Machine-learning estimates for materials that may not exist (not first-principles results):

C3H6AgIN2S (P21/c) / ML-r²SCAN+rVV10 / effective mass of a hole (m*_h): 2.91 m_e
Ca₃HfSi₂S₉ (P2₁/c) / ML-r2SCAN meta-GGA / effective mass of a hole (m*_h): 2.45 m_e
C17H13F3O2Se (P-1) / ML-r²SCAN+rVV10 / effective mass of a hole (m*_h): 9.5 m_e
NaAlZr₂N₄ (Cmcm) / ML-r²SCAN+rVV10 / effective mass of a hole (m*_h): 1.01 m_e